* bilayer InGeTe3: ML-r2SCAN+rVV10 (remark: this method failed a lab check) work of adhesion (W_ad) 0.264 J/m^2
* bilayer SnLa2S4: ML-r2SCAN+rVV10 (remark: this method failed a lab check) work of adhesion (W_ad) 0.356 J/m^2
* bilayer SiP: ML-r2SCAN+rVV10 (remark: this method failed a lab check) work of adhesion (W_ad) 0.255 J/m^2
* bilayer NbRhS4: ML-r2SCAN+rVV10 (remark: this method failed a lab check) work of adhesion (W_ad) 0.343 J/m^2
* bilayer La2TeI2: ML-r2SCAN+rVV10 (remark: this method failed a lab check) work of adhesion (W_ad) 0.206 J/m^2
* bilayer InAgCl4: ML-r2SCAN+rVV10 (remark: this method failed a lab check) work of adhesion (W_ad) 0.216 J/m^2
* bilayer GaO(OH): ML-r2SCAN+rVV10 (remark: this method failed a lab check) work of adhesion (W_ad) 0.821 J/m^2
* bilayer Ag2MoSe4: ML-r2SCAN+rVV10 (remark: this method failed a lab check) work of adhesion (W_ad) 0.286 J/m^2
* bilayer TaMo2S2: ML-r2SCAN+rVV10 (remark: this method failed a lab check) work of adhesion (W_ad) 0.424 J/m^2
* bilayer RbSiSO3F3: ML-r2SCAN+rVV10 (remark: this method failed a lab check) work of adhesion (W_ad) 0.213 J/m^2
* bilayer PbAs2Te4: ML-r2SCAN+rVV10 (remark: this method failed a lab check) work of adhesion (W_ad) 0.342 J/m^2
* bilayer TaReTe4: ML-r2SCAN+rVV10 (remark: this method failed a lab check) work of adhesion (W_ad) 0.347 J/m^2
* bilayer PdPS: ML-r2SCAN+rVV10 (remark: this method failed a lab check) work of adhesion (W_ad) 0.440 J/m^2
* bilayer LaHBr2: ML-r2SCAN+rVV10 (remark: this method failed a lab check) work of adhesion (W_ad) 0.212 J/m^2
* bilayer ClTe2: ML-r2SCAN+rVV10 (remark: this method failed a lab check) work of adhesion (W_ad) 0.334 J/m^2
* bilayer NbOsCl4: ML-r2SCAN+rVV10 (remark: this method failed a lab check) work of adhesion (W_ad) 0.241 J/m^2
* bilayer FeCl2: ML-r2SCAN+rVV10 (remark: this method failed a lab check) work of adhesion (W_ad) 0.207 J/m^2
* bilayer Ge2Bi2S5: ML-r2SCAN+rVV10 (remark: this method failed a lab check) work of adhesion (W_ad) 0.295 J/m^2
* CdCl2 homobilayer (parent space group 166): ML-r2SCAN+rVV10 (remark: this method failed a lab check) work of adhesion (W_ad) 0.181 J/m^2
* bilayer MnSb2Te4: ML-r2SCAN+rVV10 (remark: this method failed a lab check) work of adhesion (W_ad) 0.314 J/m^2
* bilayer MnGeTe3: ML-r2SCAN+rVV10 (remark: this method failed a lab check) work of adhesion (W_ad) 0.325 J/m^2
* bilayer Hg3SbSe4I: ML-r2SCAN+rVV10 (remark: this method failed a lab check) work of adhesion (W_ad) 0.339 J/m^2
* bilayer CaTiS3: ML-r2SCAN+rVV10 (remark: this method failed a lab check) work of adhesion (W_ad) 0.331 J/m^2
* bilayer V2PtSe6: ML-r2SCAN+rVV10 (remark: this method failed a lab check) work of adhesion (W_ad) 0.368 J/m^2